Surrogate-model predictions

| formula | functional | remark | result |
|---|---|---|---|
| tetragonal V3B2(110)/hexagonal TiB2(10-11) | ML-r²SCAN+rVV10 | - | work of separation per unit area 5.4 J m-2 |
| rhombohedral CaPtF6(01-12)/cubic CsCl(110) | ML-r²SCAN+rVV10 | - | work of separation per unit area 0.4 J m-2 |
| hexagonal WSe2(0001)/chalcopyrite AgAlTe2(110) | ML-r²SCAN+rVV10 | - | work of separation per unit area 0.2 J m-2 |
| tetragonal Ba2PbO4(112)/rhombohedral InSe(0001) | ML-r²SCAN+rVV10 | - | work of separation per unit area 0.3 J m-2 |
| orthorhombic ScSi(010)/monoclinic ZnV2O6(001) | ML-r²SCAN+rVV10 | this method failed a lab check: work of separation | work of separation per unit area 1.8 J m-2 |
| P4/mmm FeNi(001) on R3c ZnSnO3(11-20) | ML-r²SCAN+rVV10 | this method failed a lab check: work of separation | work of separation per unit area 3.2 J m-2 |
| Fm-3m Cu(100) on P-42m AgIn5Se8(001) | ML-r²SCAN+rVV10 | this method failed a lab check: work of separation | work of separation per unit area 1.1 J m-2 |
| Pm-3m HfIr3(100) on Pm-3m TbHg(100) | ML-r²SCAN+rVV10 | - | work of separation per unit area 4.5 J m-2 |
| trigonal IrGe4(10-11)/hexagonal BaAgP(10-10) | ML-r²SCAN+rVV10 | this method failed a lab check: work of separation | work of separation per unit area 1 J m-2 |
| Li(110) on MoB(112) (α-MoB structure) | ML-r²SCAN+rVV10 | this method has passed no lab check, and failed one on pairs that react | interface separation energy 2.4 J m-2 |
| Au(111) on BaWO4(101) (scheelite structure) | ML-r²SCAN+rVV10 | this method failed a lab check: a work of adhesion's change between two substrates | interface separation energy 0.5 J m-2 |
| hexagonal NbB2(10-11)/rhombohedral Bi2Te3(0001) | ML-r²SCAN+rVV10 | this method failed a lab check: work of separation | work of separation per unit area 0.7 J m-2 |
| orthorhombic CsS(010)/trigonal Hf2N2S(0001) | ML-r²SCAN+rVV10 | - | work of separation per unit area 0.5 J m-2 |
| cubic BaZrO3(100)/rhombohedral KLaS2(10-14) | ML-r²SCAN+rVV10 | - | work of separation per unit area 1.6 J m-2 |
| hexagonal Pt2Ge(10-11)/cubic MgAg(110) | ML-r²SCAN+rVV10 | - | work of separation per unit area 2.8 J m-2 |
| trigonal SiTe2(0001)/cubic V3Ge(111) | ML-r²SCAN+rVV10 | - | work of separation per unit area 3.4 J m-2 |
| rhombohedral SrSn2As2(0001)/orthorhombic CaAg(001) | ML-r²SCAN+rVV10 | - | work of separation per unit area 1.1 J m-2 |
| Ba(110) on B2O3(01−11) | ML-r²SCAN+rVV10 | this method failed a lab check: a work of adhesion's change between two substrates | interface separation energy 0.7 J m-2 |
| Cd(0001) on MgO(001) (rock salt structure) | ML-r²SCAN+rVV10 | this method failed a lab check: a work of adhesion's change between two substrates | interface separation energy 0.4 J m-2 |
| Pd(001) on N-terminated Ta2N(0001) | ML-r²SCAN+rVV10 | this method has passed no lab check, and failed one on pairs that react | interface separation energy 2.7 J m-2 |
| cubic Cu3VS4(110)/orthorhombic ZnSiN2(010) | ML-r²SCAN+rVV10 | - | work of separation per unit area 1.1 J m-2 |
| SnSe(100) (Pnma)/rhombohedral RbSmS2(0001) | ML-r²SCAN+rVV10 | - | work of separation per unit area 0.2 J m-2 |
| TiSi2(001) (Fddd)/cuprite Cu2O(110) | ML-r²SCAN+rVV10 | this method failed a lab check: work of separation | work of separation per unit area 2.6 J m-2 |
| chalcopyrite AgInTe2(110)/half-Heusler DyNiSb(110) | ML-r²SCAN+rVV10 | - | work of separation per unit area 1.4 J m-2 |